Estimates from a network trained on simulations for materials that may not exist.

Calculations on YIn2F4 [I4/mmm, tetragonal] with ML-HSE06 hybrid DFT yield an estimated energy band gap of 0.00 eV.
Calculations on Y4BiS3 [P6_3/mmc, hexagonal] with ML-HSE06 hybrid DFT yield an estimated energy band gap of 0.00 eV.
With ML-HSE06 hybrid DFT, we obtain for RbLa2PH8 [C2/c, monoclinic] an estimated energy band gap of 1.94 eV.
Calculations on PbMg8Cd7O16 [P-1] with ML-HSE06 hybrid DFT yield an estimated energy band gap of 1.94 eV.
Calculations on Ba3HfF10 [Cmcm] with ML-HSE06 hybrid DFT yield an estimated energy band gap of 8.99 eV.
Calculations on ordered Ga0.8In0.2Sb [R3m, rhombohedral] with ML-HSE06 hybrid DFT yield an estimated energy band gap of 0.51 eV.
Calculations on LiGdMnW2F18 [P321] with ML-HSE06 hybrid DFT yield an estimated energy band gap of 3.95 eV.
With ML-HSE06 hybrid DFT, we obtain for Li2LaTe2As3 [C2, monoclinic] an estimated energy band gap of 0.81 eV.
With ML-HSE06 hybrid DFT, we obtain for KHgPdF6 [P312, trigonal] an estimated energy band gap of 2.57 eV.
Calculations on CaTaAuP [P4/nmm, tetragonal] with ML-HSE06 hybrid DFT yield an estimated energy band gap of 0.00 eV.
With ML-HSE06 hybrid DFT, we obtain for PtGaF6 [Fddd, orthorhombic] an estimated energy band gap of 2.79 eV.
Calculations on YSc3C3 [P2_13, cubic] with ML-HSE06 hybrid DFT yield an estimated energy band gap of 1.30 eV.
With ML-HSE06 hybrid DFT, we obtain for TlHgAs3Se6 [P2_1/c, monoclinic] an estimated energy band gap of 1.85 eV.
With ML-HSE06 hybrid DFT, we obtain for CuPuO2(AsO4) [P-1, triclinic] an estimated energy band gap of 3.11 eV.
With ML-GW (G0W0 from HSE06), we obtain for K16PdTi15S40 [P1, triclinic] an estimated energy band gap of 1.93 eV.
With ML-HSE06 hybrid DFT, we obtain for Ba2InF7 [Pna2_1, orthorhombic] an estimated energy band gap of 7.15 eV.